NbOF₃ (space group Cmcm, #63), at 300 K by ML-r2SCAN+rVV10 -> κL (isotopically pure) 4.7 W m⁻¹ K⁻¹
SnCa₂O₄ (space group P4₂/mbc, #135), at 300 K by ML-r²SCAN -> κL (isotopically pure) 9.6 W m⁻¹ K⁻¹
NaAlSe2 (space group I-42d) by ML-r2SCAN+rVV10 -> mean κ_lat at 300 K with no phonon–isotope scattering (r2SCAN phonon BTE) 1.33 W m⁻¹ K⁻¹
ordered Sn₀.₅Ge₀.₅Te₀.₅Se₀.₅ (space group Pmn2₁, #31), temperature: 300 by ML-r2SCAN+rVV10 -> mean κ_lat at 300 K with no phonon–isotope scattering (r2SCAN phonon BTE) 1.91 W m⁻¹ K⁻¹
LiMnBO3 (space group P-6), at 300 K by ML-r2SCAN+U -> κL (isotopically pure) 8.7 W m⁻¹ K⁻¹
RbTeBrNO3F3 (space group P-1), at 300 K by ML-r²SCAN -> κL (isotopically pure) 0.54 W m⁻¹ K⁻¹
LaP₅O₁₄ (space group Pnma, #62) by ML-r²SCAN -> mean κ_lat at 300 K with no phonon–isotope scattering (r2SCAN phonon BTE) 1.67 W m⁻¹ K⁻¹
BeB₂O₄ (space group Pna2₁, #33) by ML-r²SCAN -> mean κ_lat at 300 K with no phonon–isotope scattering (r2SCAN phonon BTE) 112 W m⁻¹ K⁻¹
In₅GeSb₃Te (space group P1, #1) by ML-r2SCAN+rVV10 -> mean κ_lat at 300 K with no phonon–isotope scattering (r2SCAN phonon BTE) 5.9 W m⁻¹ K⁻¹
VBeLa₃S₇ (space group P6₃, #173), at 300 K by ML-r²SCAN -> κL (isotopically pure) 1.83 W m⁻¹ K⁻¹
CaAl3Ga3O10 (space group Pm), temperature: 300 by ML-r²SCAN -> mean κ_lat at 300 K with no phonon–isotope scattering (r2SCAN phonon BTE) 8.6 W m⁻¹ K⁻¹
YAu3O3 (space group R-3c), at 300 K by ML-r²SCAN -> κL (isotopically pure) 3.02 W m⁻¹ K⁻¹
SnBe₃Li₆Ge₄Se₁₄ (space group R3̄m, #166) by ML-r2SCAN+rVV10 -> mean κ_lat at 300 K with no phonon–isotope scattering (r2SCAN phonon BTE) 1.45 W m⁻¹ K⁻¹
KRbBaSrP2 (space group Pnma) by ML-r²SCAN -> mean κ_lat at 300 K with no phonon–isotope scattering (r2SCAN phonon BTE) 0.74 W m⁻¹ K⁻¹
AlAgTeO (space group Cc, #9), at 300 K by ML-r2SCAN+rVV10 -> κL (isotopically pure) 1.22 W m⁻¹ K⁻¹
Be2ZnCdSn4P8 (space group I-4), at 300 K by ML-r²SCAN -> κL (isotopically pure) 21.4 W m⁻¹ K⁻¹